Properties predicted by machine learning for known or invented materials

1. tetragonal BaPd2Se3 (P41212), V_Pd migration, ion charge: 2, path: the easiest: ML-HSE06 on a learned potential's paths barrier height for migration 1.0 eV
2. tetragonal ScRhNiGa (I-4m2): ML-DFT-r2SCAN plasma energy 4.9 eV
3. amorphous S77Mg14Zn9 oxide: ML-r²SCAN+rVV10 (remark: a learned potential made the glass) energy of formation from the elements -1.9 eV atom⁻¹
4. melt-quenched amorphous La2O3-SiO2-Sc2O3 (43.8 mol% SiO2 and 10.9 mol% Sc2O3, balance La2O3): ML-DFT-r2SCAN (remark: a learned potential made the glass) form. energy -3.5 eV atom⁻¹
5. amorphous silicon yttrium zirconium boron oxynitride (Y/(Si+Y+Zr+B) = 0.28, Zr/(Si+Y+Zr+B) = 0.13, B/(Si+Y+Zr+B) = 0.11, N/(N+O) = 0.25): ML-r²SCAN+rVV10 (remark: a learned potential made the glass) modulus of elasticity 106 GPa
6. trigonal Sc4Pd3In (P3): ML-DFT-PBEsol shear modulus 30 GPa
7. a-Fe77Mg18P5: ML-r²SCAN+rVV10 (remark: a learned potential made the glass) energy of formation from the elements 0.0 eV atom⁻¹
8. Li2UTe2O10 (C2/m), (31-1) surface, from the bulk band edges: ML-DFT-r2SCAN ionization energy 7.8 eV
9. RuGa on BeTe(110): ML-DFT-r2SCAN interface energy 0.8 J m⁻²
10. a-Al0.6Si0.4O1.7 on a 1L MoSe2 substrate: ML-r²SCAN with hybrid band edges (remark: a learned potential made the glass; this method failed a lab check) conduction band offset (Al0.6Si0.4O1.7 relative to MoSe2) 2.0 eV
11. interface between Ag(001) and rutile-type MgF2(110): ML-r²SCAN+rVV10 with HSE06 band edges Schottky barrier to the conduction band 2.6 eV
12. trigonal Ge3CrN4 (P3m1): ML-DFT-r2SCAN formation energy per atom -0.1 eV atom⁻¹
13. orthorhombic CsRbCdGeTe4 (I222): ML-DFT-HSE06 predicted band gap 1.5 eV
14. Pm-3m TiTc(100) on Pnma YAlO3(110): ML-r²SCAN+rVV10 (remark: this method failed a lab check) interfacial work of separation 2.0 J m⁻²
15. monoclinic BaCaAl2B4O10 (P21/c): ML-DFT-HSE06 predicted band gap 4.7 eV
16. orthorhombic Y2Ga2Si7 (Pmc21): ML-DFT-r2SCAN formation energy per atom -0.3 eV atom⁻¹